Machine-learning estimates, not calculations

compound & theory & remark & ideal work of separation [J/m²] \\
\hline
Im-3m vanadium(110) on an I4/mmm molybdenum disilicide (101) substrate & ML-estimated r²SCAN+rVV10 & - & 4.62 \\
I-42m V3S(101) on a R-3m NaRhO2(0001) substrate & ML-estimated r²SCAN+rVV10 & this method failed a lab check: work of separation & 0.78 \\
Pm-3n trimolybdenum silicide (100) on a P6_3/mcm Sc5Si3(10-10) substrate & ML-estimated r²SCAN+rVV10 & - & 3.56 \\
P-4m2 CdZnTe2(100) [zincblende (110)] on a R-3c lanthanum aluminate (11-20) substrate & ML-estimated r²SCAN+rVV10 & - & 0.62 \\
Pnma ZrPtGe(100) on a P4/nmm NdSF(001) substrate & ML-estimated r²SCAN+rVV10 & this method failed a lab check: work of separation & 2.17 \\
Fd-3m germanium(110) on a Pnma gadolinium scandate (100) substrate & ML-estimated r²SCAN+rVV10 & - & 1.33 \\
Pnma palladium monosilicide (011) on a P4/mmm iron palladium (101) substrate & ML-estimated r²SCAN+rVV10 & - & 2.97 \\
P-62m Pt2Ge(10-10) on I4/mmm Bi2O2Te(112) & ML-estimated r²SCAN+rVV10 & this method failed a lab check: work of separation & 1.52 \\
P42/ncm AuBr(001) on P42/mnm TiO2(100) & ML-estimated r²SCAN+rVV10 & - & 0.2 \\
I41/a BaMoO4(101) on I-42d CuGaS2(101) & ML-estimated r²SCAN+rVV10 & - & 0.35 \\
R-3m RbLaSe2(10-14) on I213 Hg3S2Cl2(100) & ML-estimated r²SCAN+rVV10 & - & 0.84 \\
P6/mmm niobium diboride (11-20) on a Pm-3m cobalt aluminide (110) substrate & ML-estimated r²SCAN+rVV10 & - & 3.84 \\
Fm-3m Co(110) on Ia-3 Sc2O3(110) & ML-estimated r²SCAN+rVV10 & this method failed a lab check: work of separation & 1.98 \\
P-6m2 niobium nitride (10-10) on a P6_3/mmc erbium(10-10) substrate & ML-estimated r²SCAN+rVV10 & - & 3.67 \\
Pm-3m AuZn(111) on a Pa-3 iron disulfide (100) substrate & ML-estimated r²SCAN+rVV10 & this method failed a lab check: work of separation & 1.19 \\
P4/mmm CoPt(001) on a F-43m zinc telluride (100) substrate & ML-estimated r²SCAN+rVV10 & this method failed a lab check: work of separation & 2.09 \\